| crystal | theory | remark | Young's modulus [GPa] |
|---|---|---|---|
| amorphous Zn₁₈.₉In₁₄.₇Hf₈.₄O₅₇.₉ | ML-r2SCAN+rVV10 | a learned potential made the glass | 107 |
| amorphous Ta56Zr20Nb13Si11 oxide | ML-r2SCAN+rVV10 | a learned potential made the glass | 90 |
| amorphous GeAsSbTe (atomic ratio Ge:As:Sb:Te = 47:14:10:29) | ML-r2SCAN+rVV10 | a learned potential made the glass | 37.3 |
| amorphous Si22Te67Se11 | ML-r2SCAN+rVV10 | a learned potential made the glass | 15.7 |
| amorphous In₂₆.₄Al₉.₈Ge₃.₁O₆₀.₆ | ML-r2SCAN+rVV10 | a learned potential made the glass | 112 |
| LaAs glass (atomic ratio La:As = 82:18) | ML-r2SCAN+rVV10 | a learned potential made the glass | 33.7 |
| amorphous B₂₉.₁Ba₁₃.₇O₅₇.₃ | ML-r2SCAN+rVV10 | a learned potential made the glass | 43.1 |
| amorphous Bi₁₄.₆La₁₂.₅Ba₁₁.₂Ti₃.₃O₅₈.₄ | ML-r2SCAN+rVV10 | a learned potential made the glass | 45.0 |
| amorphous CuSiCH (atomic ratio Cu:Si:C:H = 17:60:12:11, 2.139 g/cc) | ML-r2SCAN+rVV10 | a learned potential made the glass | 103 |
| amorphous LaAsTeSe (atomic ratio La:As:Te:Se = 3:26:20:51) | ML-r2SCAN+rVV10 | a learned potential made the glass | 16.7 |
| amorphous Si54Al36B10 oxide | ML-r2SCAN+rVV10 | a learned potential made the glass | 75 |
| amorphous In43Al32Sn25 oxide | ML-r2SCAN+rVV10 | a learned potential made the glass | 124 |
| amorphous SiTeSe (atomic ratio Si:Te:Se = 23:53:24) | ML-r2SCAN+rVV10 | a learned potential made the glass | 14.3 |
| amorphous Si₁₈.₈Sc₁₇.₄O₆₃.₈ | ML-r2SCAN+rVV10 | a learned potential made the glass | 90 |
| amorphous GeAsTe (atomic ratio Ge:As:Te = 17:38:45) | ML-r2SCAN+rVV10 | a learned potential made the glass | 22.3 |
| amorphous Si₁₈.₃Sn₁₅O₆₆.₇ | ML-r2SCAN+rVV10 | a learned potential made the glass | 75 |